| compound | space group | system | method | remark | VBM depth below vacuum [eV] |
|---|---|---|---|---|---|
| CoRhS3 | R-3 | (11-20) surface | ML-r²SCAN | - | 5.6 |
| Ho3InGa2O9 | P3m1 | (01-13) surface | ML-r²SCAN | 4f levels left out | 6.1 |
| Ho2O2Te (holmium oxytelluride) | Pm | (011)-oriented surface | ML-r²SCAN | 4f levels left out | 4.4 |
| Sc2Ge2O7 (scandium pyrogermanate) | P2_1/m | (100)-oriented surface | ML-r²SCAN+rVV10 | - | 8.0 |
| Cs2NiHfO4(114) surface | I-4 | - | ML-r²SCAN | - | 3.0 |
| PbSn3S4(10-1) surface | Pm | - | ML-r²SCAN+rVV10 | - | 4.8 |
| Cd2ClF3(001) surface | Cmcm | - | ML-r²SCAN | - | 8.1 |
| Ti2PdPtGe2(013) surface | Pm | - | ML-r²SCAN+rVV10 | - | 4.4 |